| formula | method | remark | result |
|---|---|---|---|
| a-Sr₀.₄Si₀.₃La₀.₂Nb₀.₁O₀.₈₄₁N₀.₄₇₃ | ML-HSE06 | a learned potential made the glass | estimated gap with tail states 3.46 eV |
| amorphous As33Y18Sb36Se13 | ML-r²SCAN+D3 | a learned potential made the glass | estimated gap without tail states 1.51 eV |
| a-Si₁₆As₈Sb₁₃Te₃₈Se₂₅ (at.%) | ML-HSE06 | a learned potential made the glass | estimated gap without tail states 1.81 eV |
| amorphous Ge37Si17Se26Te20 | ML-r²SCAN+D3 | a learned potential made the glass | estimated gap without tail states 1.27 eV |
| a-Ga₁₈Si₃₀Sb₂₄Te₁₅S₁₃ (at.%) | ML-r²SCAN+D3 | a learned potential made the glass | estimated gap without tail states 1.30 eV |
| a-Sc₃₈Si₁₇As₁₀Se₁₅S₂₀ (at.%) | ML-HSE06 | a learned potential made the glass | estimated gap without tail states 2.69 eV |
| amorphous Ga14Sb5Se81 | ML-r²SCAN+D3 | a learned potential made the glass | estimated gap without tail states 1.23 eV |
| a-(SiO₂)₀.₈₅₆(TiO₂)₀.₁₁₃(Al₂O₃)₀.₀₃₁ | ML-HSE06 | a learned potential made the glass | estimated gap with tail states 4.99 eV |
| a-Si₆As₃₉Te₅₅ (at.%) | ML-HSE06 | a learned potential made the glass | estimated gap without tail states 1.41 eV |
| a-Ge₃₂S₆₈ (at.%) | ML-HSE06 | a learned potential made the glass | estimated gap without tail states 3.06 eV |
| amorphous Y60La25Ta8Si7 oxide | ML-HSE06 | a learned potential made the glass | estimated gap with tail states 5.01 eV |
| a-Si₀.₆₉Ta₀.₂₂Ti₀.₀₉O₁.₅₆₁N₀.₃₆₆ | ML-r2SCAN | a learned potential made the glass | estimated gap with tail states 2.39 eV |
| a-Si₀.₇₁Sr₀.₂₃Mg₀.₀₆O₁.₁N₀.₄₀₇ | ML-HSE06 | a learned potential made the glass | estimated gap with tail states 4.39 eV |
| amorphous Si57Sr43 oxynitride with 25% N | ML-r2SCAN | a learned potential made the glass | estimated gap with tail states 3.24 eV |
| a-Ga₈Ge₁₂Si₂₇Te₅₃ (at.%) | ML-r²SCAN+D3 | a learned potential made the glass | estimated gap without tail states 1.26 eV |
| amorphous Ir60Si29Sc11 oxide | ML-r2SCAN | a learned potential made the glass | estimated gap with tail states 2.77 eV |
| a-(GeO₂)₀.₇₉₅(Al₂O₃)₀.₁₃₆(SrO)₀.₀₆₈ | ML-r2SCAN | a learned potential made the glass | estimated gap with tail states 3.63 eV |
| a-Si₆As₁₀Sb₅₀Se₃₄ (at.%) | ML-r²SCAN+D3 | a learned potential made the glass | estimated gap without tail states 1.16 eV |
| a-Ge₄₃Te₂₇Se₃₀ (at.%) | ML-r²SCAN+D3 | a learned potential made the glass | estimated gap without tail states 1.18 eV |
| a-(SiO₂)₀.₆₇(TiO₂)₀.₂₈₃(Al₂O₃)₀.₀₄₇ | ML-r2SCAN | a learned potential made the glass | estimated gap with tail states 3.29 eV |
| a-Ga₀.₈₁La₀.₁₉O₀.₇₈₂N₀.₄₇₉ | ML-HSE06 | a learned potential made the glass | estimated gap with tail states 3.30 eV |
| amorphous Al42Te31Ti17Y10 oxide | ML-HSE06 | a learned potential made the glass | estimated gap with tail states 4.02 eV |
| a-Si₀.₈₆Mg₀.₀₅Sc₀.₀₅Sr₀.₀₄O₁.₃₀₂N₀.₃₈₉ | ML-r2SCAN | a learned potential made the glass | estimated gap with tail states 3.46 eV |
| a-(SiO₂)₀.₆₉₄(SrO)₀.₂₈₆(Ta₂O₅)₀.₀₂ | ML-HSE06 | a learned potential made the glass | estimated gap with tail states 5.39 eV |